A fitted model's guesses for real and hypothetical materials

Ca$_5$Al$_6$V$_3$BrO$_{21}$ (P2$_1$2$_1$2$_1$, #19)
functional: ML-r²SCAN
bulk modulus B: 109 GPa

Rb$_5$CoO$_2$Se (P4/mmm, #123), Sb-for-O substitution ($\mathrm{Sb_{O}}$)
functional: ML-DD-RSH-CAM
remark: further charges may be stable
(+/0) charge transition level above the VBM: 1.6 eV

Cs$_3$YBi$_2$Se$_6$ (C2/m, #12)
functional: ML-r2SCAN+rVV10
effective mass (holes): 1.1 mₑ

AgNbO$_3$/PbTiO$_3$ heterojunction on a (001) SrSn$_{0.25}$Ti$_{0.75}$O$_3$ substrate
functional: an ML model of a dielectric-dependent hybrid + SOC
remark: this method failed a lab check
conduction band lineup (PbTiO$_3$ measured from AgNbO$_3$): 0.5 eV

RbLi2YI6 (R3)
functional: ML-r2SCAN+rVV10
E$_f$: -1.5 eV atom⁻¹

Al$_{0.62}$Y$_{0.38}$O$_{1.225}$N$_{0.183}$ glass
functional: ML-r2SCAN with HSE06's shift
remark: a learned potential made the glass; this method failed a lab check
estimated optical gap E$_{opt}$ from Tauc extrapolation: 4.7 eV

Mg6YC(BO3)6 (R-3), at 300 K
functional: ML-r2SCAN+U
κ$_L$ (isotopically pure): 5 W/mK

(100)-oriented Ca$_3$Pt$_2$Ga$_2$ surface (Pbcm, #57)
functional: ML-RPBE
DFT-RPBE adsorption energy E$_{ads}$ of H: -0.5 eV

In4Sb3As (P-43m), neutral Sb vacancy, Sb-rich
functional: ML-r2SCAN+rVV10
ΔE$_f$: 2.5 eV

ZrMnTe$_7$Mo$_7$O$_{31}$ (I4$_1$md, #109)
functional: ML-r²SCAN
bulk modulus B: 57 GPa

Nb$_2$AlC(0001) deposited on SiO$_2$(001) (P4$_3$2$_1$2)
functional: ML-r2SCAN+rVV10 with HSE06 band edges
remark: this method failed a lab check
Schottky barrier to the conduction band: 2.8 eV

monolayer Bi$_2$Te$_3$ in contact with Ta$_2$Se
functional: ML-r2SCAN+rVV10 with HSE06 band edges
remark: this method failed a lab check
Schottky barrier to the conduction band: -0.7 eV